Rough figures, taken from calculations and perturbed at random

Compound; Case; Method; Remark; Transition level above valence band (0/-1) [eV]
cubic BN; beryllium atom occupying a boron site paired with a missing boron atom; approximate HSE06; Be_B–v_B can rearrange into a lower defect; 0.99